amorphous SiO2/HfO2 with an oxide layer of Bi, at 3.6×10¹⁴ cations/cm²; ML-r²SCAN (remark: a learned potential made the glass; this method failed a lab check; the HfO2 is largely crystalline); threshold shift: -0.719 V
NiAl(110)/Mo-terminated MoC(0001) (tungsten carbide type); ML-r²SCAN+rVV10 (remark: this method failed a lab check); work of separation: 4.08 J/m²
SrCa$_{3}$Ge$_{2}$ (Pmc2$_{1}$), N$_{Ge}$; ML-r²SCAN with HSE06 band edges (remark: further charges may be stable); transition level above valence band (+1/0): 0.53 eV
P4/nmm ZrSiSe(001) on Cc Cu2GeS3(010); ML-r²SCAN+rVV10 with HSE06 band edges (remark: this method failed a lab check); electron barrier: 0.46 eV
β-Al$_{1.25}$In$_{0.5}$Ga$_{0.25}$O$_{3}$/β-Ga$_{1.75}$In$_{0.25}$O$_{3}$ interface on a (001) β-Al$_{1.25}$Ga$_{0.75}$O$_{3}$ substrate; an ML model of a dielectric-dependent hybrid + SOC (remark: this method failed a lab check); hole barrier from the first layer into the second: -0.09 eV
Re/BP(110); ML-r²SCAN; interface energy: 1.91 J/m²
CuMgPtO$_{4}$ (Imma); ML-HSE; electronic permittivity: 4.65
Ba$_{4}$In$_{4}$GeTe$_{6}$S$_{2}$ (P2$_{1}$/c); ML-r²SCAN+rVV10; estimated band gap: 1.24 eV
PrAu2P2 (P-3m1); ML-r²SCAN; energy of formation: -0.69 eV per atom
Os(0001)–TiS$_{3}$ monolayer interface; ML-r²SCAN+rVV10 with HSE06 band edges (remark: this method failed a lab check); electron barrier: 0.05 eV
NiSi$_{2}$(110)–α-In$_{2}$Se$_{3}$ monolayer (octahedral In down) interface; ML-r²SCAN+rVV10; unrelaxed work of separation: 0.71 J/m²
Co$_{2}$Rh (Cm); ML-r²SCAN; energy of formation: 0.02 eV per atom
FeGaAl (010) (Pmmm); ML-RPBE; adsorption energy of H by RPBE: -0.48 eV
Ba$_{2}$CaF$_{6}$ (Cmmm), at a temperature of 300 K; ML-r²SCAN; isotopically pure lattice thermal conductivity: 2.59 W/(m K)
ZrAuZn6 (P4/mmm); ML-r²SCAN; shear modulus: 42.1 GPa
amorphous Hf89Si11 oxide; ML-r²SCAN+rVV10 (remark: a learned potential made the glass); Young's modulus: 141 GPa